Estimates, from a fitted model

# ML-estimated band gap [eV]
HgIn2S2Se2: 1.59
Ag3PSe3: 1.99
KCaRhF6: 3.26
CuSiBiS4: 1.42
Ag3.5I1.5ClO6: 2.69
Bi0.9Sb1.1Se3: 0.88
CoP0.02Ta1.98O5.85N0.1: 3.08
Rb3Be4V3O13: 3.39
GaAs0.93N0.07: 1.18
Gd4C2S3O7: 3.44
Ba2Ca2B4S10: 3.33
CsBi(SO4)2: 4.07
GaAs0.95Sb0.05: 1.24
Cu2ZnGe0.4Si0.6Se4: 1.71
Rb2AgBiBr6 [No. 225]: 2.09
Ca3CuRuO6: 0.87
SbTeBr: 1.35
Te0.55PbSe0.35S0.08O0.02: 0.33
Zr3BiCO14S2: 4.17
Ca2CuO2Br1.98Cl0.02: 2.06
Sr0.03Mg0.97SnN2: 2.35
Ge0.8Sn0.2S: 1.45
Ba2MnSi2S6O: 3.58
Mg0.94Sr0.06O: 7.31